# Machine-learning estimates for possibly hypothetical materials

When O migration by the vacancy mechanism in Pb4HfTi3O12 (space group I4mm) (charge: -2, path: the easiest) is calculated with ML-HSE06 on a learned potential's paths, the diffusion energy barrier is 0.63 eV.